Estimated by a model fitted to DFT

ML-predicted r²SCAN+rVV10 run on I41/amd Sn(101) on P6322 Ni3N(10-11) finished: work of separation per unit area = 3.3 J/m²
ML-predicted r²SCAN+rVV10 run on HfO2 (010) [Pbca] covered by cubic Fe3O4 (100) (remark: this method failed a lab check: work of separation) finished: work of separation per unit area = 1.6 J/m²
ML-predicted r²SCAN+rVV10 run on hexagonal Si3N4 (0001) covered by cubic C (111) finished: work of separation per unit area = 5 J/m²
ML-predicted r²SCAN+rVV10 run on cubic SrS (100) covered by cubic BaF2 (110) finished: work of separation per unit area = 0.8 J/m²